Surrogate-model predictions

compound & method & remark & work of separation [J/m²] \\
\hline
P63/mmc Hf(0001) on R-3c Ti2O3(01-12) & ML-estimated r²SCAN+rVV10 & - & 2.7 \\
Ni3B (001) (Pnma) on a CdO (100) (Fm-3m) substrate & ML-estimated r²SCAN+rVV10 & this method failed a lab check: work of separation & 2.7 \\
Tl (0001) bonded to NbSi2 (0001) & ML-estimated r²SCAN+rVV10 & this method has passed no lab check, and failed one on pairs that react & 1.5 \\
Ni3C (10-14) (R-3c) on a Li3Sb (110) (Fm-3m) substrate & ML-estimated r²SCAN+rVV10 & this method failed a lab check: work of separation & 2.3 \\
Al (001) bonded to Y2SiO5 (001) & ML-estimated r²SCAN+rVV10 & this method failed a lab check: a work of adhesion's change between two substrates & 0.9 \\
MoO2 (100) (P4_2/mnm) on a CuAl (10-1) (C2/m) substrate & ML-estimated r²SCAN+rVV10 & - & 2 \\
PdSb2 (110) (Pa-3) on an Al (100) (Fm-3m) substrate & ML-estimated r²SCAN+rVV10 & - & 1.9 \\
V (100) (Im-3m) on a NaBr (110) (Fm-3m) substrate & ML-estimated r²SCAN+rVV10 & this method failed a lab check: work of separation & 0.6 \\